ruthenium in aluminum at 500 K was studied in ML-r2SCAN, where its grain-boundary segregation free energy ΔG<sub>seg</sub> equals -0.5 eV.
Niobium dissolved at low concentration in α-Ta was studied in ML-r2SCAN, where its dissolution energy from the elemental solute equals 0.1 eV.
Within ML-r2SCAN, a neutral titanium-site vacancy in Ti<sub>4</sub>NiGa<sub>11</sub> [P4mm] (at the Ti-rich extreme) is found to have a ΔE<sub>f</sub> of 1.6 eV.
Rb<sub>4</sub>Hf<sub>3</sub>Ti<sub>9</sub>N<sub>16</sub> (001) [P4mm] was studied in ML-r2SCAN, where its surface energy γ equals 0.2 J m⁻².
Within ML-r²SCAN+U, Ti<sub>2</sub>Nb<sub>21</sub>Zn<sub>2</sub>N<sub>6</sub>O<sub>35</sub> [P4/mmm] is found to have a B<sub>0</sub> of 219 GPa.
Within ML-r²SCAN+rVV10, monolayer MoSi2N4 on NbN(100) is found to have an unrelaxed W<sub>sep</sub> of 0.7 J m⁻².
La2IrPdZn [P4/nmm] was studied in ML-r2SCAN, where its Drude plasma frequency equals 3.1 eV.
Ta<sub>2</sub>Ni<sub>15</sub>PdAu<sub>2</sub> [Pmm2] was studied in ML-r2SCAN, where its shear modulus μ equals 83 GPa.